Estimates, from a fitted model

# ML-estimated static dielectric constant; ML-estimated volume per atom [Å³/atom]; ML-estimated thermal conductivity [W/(m K)]
CuAg4Mo3O12 (No. 2) 10.2, 13.7, 0.9
MnCBr2O 5.7, 23, 2.1
EuYO3 18.5, 14.5, 4.5
Ca5Nb2.2P1.8O15 14.2, 12.9, 1.6
CeAs2H2CO6 7.9, 13.2, 1.8
Te4I2O15 (No. 1) 11.7, 14.8, 2.5
SrTe2PbO6 14.1, 17.6, 1.2
RbCa2Ta3S10 30.8, 24, 0.9
Sr3Ta3NdO12 28.1, 13.8, 1.3
BiSbSAs2 70, 26, 0.76
P6Cl4O2 5.8, 24, 2.6
RbEr(MoSe4)2 11.4, 28, 1.1
Rb4SbAlCd10As8 16.5, 28, 1.0
Sr3Li5Al3P4O20 8.9, 10.8, 2.4
PbI4 8.0, 44, 0.45
LuScO3 24.1, 12.0, 3.3
Tb2B6Sb3As5 16.3, 17.6, 13
Eu3Ta7Ti3Cu2O30 39.4, 12.0, 2.3
Ce6Pb3H4O8N6 22.9, 14.2, 2.8
NdB0.38Nb0.62O3 19.4, 12.8, 1.7
Mg2FeMoO6 15.6, 10.6, 3.2
Na2TeH4O6 7.1, 10.5, 1.6
ErScO3 23.4, 12.2, 2.8
Ba17Gd16Zn8Pt4O57 18.6, 15.0, 1.4
Zr2TlF9 11.7, 15.5, 1.1
SrTi2Pb0.99Ca0.01O6 575, 12.2, 2.7
Na2Ge2O5 6.2, 13.8, 3.8
Na0.025Li0.025Ti0.02Ni0.93O 11.9, 9.3, 13
ErGaO3 13.1, 11.8, 7.0
Ge0.59Sn0.41S 25.0, 22, 1.0
CoSeMoO6 10.9, 13.0, 2.1
EuS0.3Se0.7O3 (No. 62) 10.9, 14.3, 2.7